Approximate values from a learned model for possibly hypothetical materials:

formula & symmetry & system & method & remark & result \\
\hline
non-crystalline Si–H (93 at.% Si and 7 at.% H, density 2.219 g/cm³) & - & - & ML-r²SCAN & a learned potential made the glass & static dielectric constant 15.5 \\
yttrium metaborate (YB₃O₆) & Ibam & hydrogen interstitial & an ML model of the study of a defect (r2SCAN, against HSE06's band edges) & further charges may be stable & energy of formation of the defect with the Fermi energy at the gap centre, in the growth limit that favours it 1.86 eV \\
Ba₂MgZn₇ intermetallic & C222 & - & ML-r2SCAN+rVV10 & - & shear modulus 15.3 GPa \\
Pnma TiSi(110) on P63/mmc BaCuAs(10-12) & - & - & ML-r2SCAN+rVV10 & this method failed a lab check & ideal work of separation 1.62 J m-2 \\
Pd₆Ag₅Al intermetallic & P3̄1m & - & ML-r²SCAN & - & plasma frequency 5.74 eV \\
ZnSe/Hg₀.₁₈₇₅Zn₀.₈₁₂₅S₀.₅Se₀.₅ heterojunction (substrate: GaAs(001)) & - & - & ML-HSE06 with spin–orbit coupling & this method failed a lab check & band offset VBM(ZnSe) − VBM(Hg₀.₁₈₇₅Zn₀.₈₁₂₅S₀.₅Se₀.₅) 0.11 eV \\
FeGa₂Sn intermetallic & P2₁/c & - & ML-r²SCAN & without LO-TO splitting & highest-frequency Γ mode without LO–TO splitting 281 cm^-1 \\
InZr₄N₃ (indium zirconium nitride) & P6₃/mmc & - & ML-r²SCAN & - & plasma frequency 2.51 eV \\
Cr2Te4O11 & P21 & - & ML-r²SCAN & - & predicted energy band gap 2.36 eV \\
Ba₁₅SrSn₈O₃₂ (barium strontium tin oxide) & Cm & nitrogen substitutional on oxygen & ML-r2SCAN with HSE06 band edges & further charges may be stable & trap level Et − Ev (0/-) 2.05 eV \\
CaHfGe₂ (calcium hafnium germanide) & R3̄m & (011̄2) surface & ML-r²SCAN & - & surface formation energy 0.85 J m-2 \\
Nb (100) contact to monolayer PdSe₂ & - & - & ML-r2SCAN+rVV10 with HSE06 band edges & this method failed a lab check & φBn 1.28 eV \\
CrNb₃(PO₄)₆(21̄1̄9) & R3 & from the bulk band edges & ML-r2SCAN+U & - & valence band maximum below the vacuum level 8.66 eV \\
Ca₂Se₃ (calcium selenide) & Pnma & (0 0 1) surface, from the bulk band edges & ML-r2SCAN+rVV10 & - & valence band maximum below the vacuum level 4.45 eV \\
non-crystalline SiBOxNy (Si:B = 57:43, O:N = 62:38) & - & - & ML-r2SCAN+rVV10 & a learned potential made the glass & Young modulus 93 GPa \\
KVN₂ (potassium vanadium nitride) & R3 & - & ML-r2SCAN, without spin-orbit coupling, over all directions & - & effective mass of electrons 1.00 mₑ \\
Ni₅Ga₃ on top of AlSb (001) & - & - & ML-r²SCAN & - & interface energy E_int 0.80 J m-2 \\
amorphous Si1O1.71N0.19 on Ge & - & - & ML-r2SCAN with hybrid band edges & a learned potential made the glass; this method failed a lab check & band offset CBM(Si₁O₁.₇₁N₀.₁₉) − CBM(Ge) 4.21 eV \\
cubic ThN (100) on an orthorhombic Ca₂SiO₄ (010) substrate & - & - & ML-r2SCAN+rVV10 with HSE06 band edges & this method failed a lab check & φBn 0.79 eV \\
fcc copper & - & dilute Ni dopant & ML-r²SCAN & - & enthalpy of solution from the pure element 0.08 eV \\
NaPb₂IO₆(0 1 0) & P2₁/c & from the bulk band edges & ML-HSE06 & - & valence band maximum below the vacuum level 6.91 eV \\
BaSr2Sc2SiO8 & P-1 & - & ML-r2SCANh & - & high-frequency relative permittivity 3.56 \\
amorphous Ba74Si16In10 oxide & - & - & ML-r2SCAN+rVV10 & a learned potential made the glass & formation energy per atom -2.93 eV per atom \\
Hf₂Pt₉Zn intermetallic & Cccm & - & ML-r²SCAN & - & heat of formation -0.87 eV per atom \\
non-crystalline Si₂₄Sn₄₁Te₃₅ & - & - & ML-r2SCAN+rVV10 & a learned potential made the glass & density 5.25 g/cm3 \\
non-crystalline Al₀.₆Y₀.₂₉Zr₀.₁₁O₁.₅₅₅ & - & - & ML-r2SCAN with HSE06's shift & a learned potential made the glass; this method failed a lab check & predicted Tauc gap 5.67 eV \\
Mg3Se2S & P-3m1 & - & ML-HSEsol & - & heat of formation -1.50 eV per atom \\
Rb₄La₄Te₇Se & Pmm2 & - & ML-r2SCAN+rVV10 & - & hole eff. mass 0.90 mₑ \\
PbCdOCl2 & P21/c & - & ML-r²SCAN & - & shear modulus 11.4 GPa \\
Al₀.₇₅Ga₀.₂₅As₀.₂₅Sb₀.₇₅/AlGaSb (6.25% Al) heterojunction (substrate: In₀.₃₁₂₅Al₀.₆₈₇₅Sb(001)) & - & - & ML-HSE06 with spin–orbit coupling & this method failed a lab check & band offset VBM(Al₀.₇₅Ga₀.₂₅As₀.₂₅Sb₀.₇₅) − VBM(Al₀.₀₆₂₅Ga₀.₉₃₇₅Sb) -0.34 eV \\
Ni (001) bonded to KTaO₃ (110) & - & - & ML-r2SCAN+rVV10 with HSE06 band edges & - & φBn -0.17 eV \\
Ti₁₁O₁₄ (titanium oxide) & P1̄ & - & ML-r2SCAN+U & - & effective mass of electrons 3.7 mₑ \\